Estimates only: a machine-learned model predicted what each named method would give, and no value below is a calculation or measurement. Some random noise has been added.

The pairing energy (positive = bound) for neutral defects obtained with ML-HSE06 hybrid DFT for a vanadium-on-Si substitution paired with a P-on-Si substitution in zinc-blende SiGe (F$\bar{4}$3m, ordered alloy) is about 0.4 eV.
For Au at an interstitial site added to the vacancy-dopant cluster Zn4V in α-germanium, the neutral-interstitial binding energy at the ML-HSE06 hybrid DFT level of theory is 4.4 eV.
Going by ML-HSE06 hybrid DFT, the complex binding energy for neutral pair from neutral constituents (positive = bound) for In on Si's site next to W on Ge's site in zinc-blende SiGe (F-43m, an ordered alloy) should be 0.4 eV.
The ML-HSE06 hybrid DFT number for the binding energy (positive if they attract) (between neutral defects) of Zr on Si's site next to interstitial Li in zinc-blende SiGe (F-43m, an ordered alloy) is 0.9 eV.
System: the dopant-decorated vacancy In2C2V in diamond-cubic Ge (Fd-3m) (remark: all defects neutral); functional: ML-HSE06 hybrid DFT; total vacancy-dopant binding energy: 2.08 eV.
Checked the ML-HSE06 hybrid DFT binding energy (positive if they attract) (between neutral defects) for the magnesium–sodium complex (Mg_Ge–Na_Ge) in diamond-cubic germanium (Fd-3m) and got 2.1 eV.
Modelling Ge (germanium) containing an interstitial Na atom attached to a vacancy whose nearest neighbours include one S (remark: all defects neutral) with ML-HSE06 hybrid DFT, one finds that the binding energy of the added interstitial is 2.2 eV.
If ML-HSE06 hybrid DFT is used for the magnesium-nickel pair (Mg_Si–Niᵢ) in zinc-blende SiGe (F-43m, cubic, chemically ordered alloy), the resulting E_bind (neutral defects, > 0 is attractive) is 1.6 eV.
The incremental binding energy (separate cluster and interstitial minus the combined complex, all neutral) for a vacant site bordered by two Sb in substitutional positions in diamond-cubic Ge (Fd-3m) after capturing an interstitial Ag atom, according to ML-HSE06 hybrid DFT, is about 2.4 eV.
[ML-HSE06 hybrid DFT] The complex binding energy for neutral pair from neutral constituents (energy cost of separating the pair) for the fluorine-iron pair (F$_{\mathrm{i}}$–Fe$_{\mathrm{i}}$) in α-germanium is 0.7 eV.
Turning to the Ni_{i}-Y_{Si} associate in diamond cubic silicon, the ML-HSE06 hybrid DFT association energy for neutral pair from neutral constituents (> 0 is attractive) amounts to 1.9 eV.
Note on La on Si's site next to interstitial Ru in diamond cubic Si (Fd-3m): association energy for neutral pair from neutral constituents (isolated defects minus complex) with ML-HSE06 hybrid DFT is 2.4 eV.
The ML-HSE06 hybrid DFT functional places the binding energy (positive if they attract) (between neutral defects) for Ca_Ge-Hf_Ge in Ge at 2.4 eV.
For the Zr interstitial bound to a vacancy with two Se on neighbouring lattice sites in diamond cubic Si, the ML-HSE06 hybrid DFT neutral-interstitial binding energy is 2.5 eV.
Q: What is the ML-HSE06 hybrid DFT total binding energy (fully separated minus clustered, neutral charge states throughout) for the In2SiV cluster in Ge? A: 1.69 eV.
For the manganese-rhenium pair (Mn_Ge–Re_Si) in zinc-blende Si₀.₅Ge₀.₅ (an ordered alloy), the Eb (positive if bound) for neutral defects expected from ML-HSE06 hybrid DFT is about 1.93 eV.
Evaluating the sequential binding energy (energy with which the preformed neutral cluster holds one further neutral interstitial) for the Mo interstitial trapped by the dopant-decorated vacancy Mg4V in diamond cubic Si (Fd-3m) with ML-HSE06 hybrid DFT gives 2.5 eV.
